ML-HSE06 hybrid DFT predicts that the (01-12) Ca2O8SrV2 surface [R-3, #148] (from the bulk band edges) has a VBM depth below vacuum of 7.68 eV. ML-r²SCANh predicts that Ba2NbO14Re2V [R3, #146] (remark: without LO-TO splitting) has an ω_max(Γ) of 1012 cm^-1. ML-r²SCAN+rVV10 with HSE06 band edges gives a CsPbF3(110)/LaScSe3(100) (Pnma) junction a band offset VBM(CsPbF3) − VBM(LaScSe3) of -0.99 eV. ML-r²SCAN+rVV10 gives the (101) S22W7 surface [P1, #1] a surface energy γ of 0.31 J m-2. ML-r2SCAN meta-GGA predicts that the (110) AgAl3Ga4 surface [C2/m, #12] has a surface energy γ of 0.64 J m-2. ML-r2SCAN meta-GGA gives CsRbSc2Si8O20 [P63] a bulk modulus of 76 GPa. ML-r2SCAN meta-GGA predicts that CeLi3Se6V2 [P-1, #2] has an effective mass (holes) of 3.6 m_e. ML-r2SCAN meta-GGA gives AgBa4F15K2Mg2 [Cmcm, #63] a clamped-ion dielectric permittivity ε(∞) of 2.31.